Rough figures, taken from calculations and perturbed at random.

For a complex of oxygen substituting for sulfur and rhenium substituting for molybdenum (O(S)–Re(Mo)) in 2H-MoS2 (remark: at or just beyond a band edge in HSE06), the approximate HSE06 acceptor level (0/-1) below E_c is 0.3 eV.
For a system consisting of Ga for Si in plane 3 (site 1, with 2 Ge and 2 Si as neighbours) at a contact of amorphous Ti0.50(Si,Ge)0.50 on Si0.5Ge0.5, sample 3, the approximate HSE06 + spin-orbit coupling energy of segregation from the bulk is about -0.65 eV.
In the approximate r2SCAN with hybrid band edges description of a-Mg0.6Hf0.4O1.4 in contact with GaN (remark: a learned potential made the glass), the valence-band offset ΔE_v (barrier for holes from GaN into Mg0.6Hf0.4O1.4) is about 0.8 eV.
The short answer is that the approximate r2SCAN+rVV10 ideal work of separation for a film of Cu(111) on NbSi2(0001) is about 4.2 J m⁻².
If you need the binding energy E_b for (N(O)–Ti(Hf))[+1] formed from N(O)[+1] + Ti(Hf)[0] (> 0 is attractive) for a complex of nitrogen substituting for oxygen and titanium substituting for hafnium (N(O)–Ti(Hf)) in HfZrO4 (Pc, #7, chemically ordered alloy), approximate PBE0 gives 0.3 eV.
We consider a-Ta0.6Nb0.4O2.5 in contact with 4H-SiC (remark: a learned potential made the glass; this method failed a lab check: barrier for electrons), for which the approximate r2SCAN with hybrid band edges conduction-band offset ΔE_c (Ta0.6Nb0.4O2.5 minus 4H-SiC) is 0.1 eV.
Result for a vacancy of Si next to interstitial H in Si2N2O (Cmc21) (remark: the host may rearrange around v_Si–H_i(+1); the host may rearrange around v_Si–H_i(-1)), approximate PBE0 level, transition level (+1/-1) above E_v: about 2.4 eV.
The transition level (0/-2) above E_v for a complex of magnesium substituting for aluminum and an interstitial copper atom (Mg(Al)–Cu(i)) in sapphire (Al2O3) (remark: the host may rearrange around Mg_Al–Cu_i(-2); Mg_Al–Cu_i can rearrange into a lower defect), according to approximate r²SCAN, is 6.7 eV.
Using approximate HSE06, we find that the transition level (+1/-2) below E_c for a complex of carbon substituting for oxygen and zirconium substituting for hafnium (C(O)–Zr(Hf)) in HfO2 (Pca2_1, #29) is 3.45 eV.
Note on P in place of Ge at the interface of GaAs on Ge(110) (1.46×10¹⁴ per cm²): segregation energy from bulk Ge with approximate HSE06 is -0.08 eV.
Q: What is the approximate r²SCAN binding energy E_b for (P(Si)–Ti(Si))[-4] formed from P(Si)[-3] + Ti(Si)[-1] (> 0 is attractive) for a complex of phosphorus substituting for silicon and titanium substituting for silicon (P(Si)–Ti(Si)) in beta-Si3N4 (P6_3/m, #176) (remark: some electrons of P_Si–Ti_Si(-4) may be the host's own; P_Si–Ti_Si(-4) may not be converged; some electrons of P_Si(-3) may be the host's own)? A: -0.75 eV.
For the electron Schottky barrier of MoN on AlN(000-1) (remark: this method failed its lab check), approximate r2SCAN with HSE06 band edges yields 0.93 eV.
